Estimated by a model fitted to DFT

According to surrogate HSE06, a vacant O site beside substitutional W on the Hf sublattice in polar orthorhombic HfO2 (space group Pca21) has a binding energy (positive if they attract) (W_Hf(0) + v_O(+1) → W_Hf–v_O(+1)) of 0.71 eV.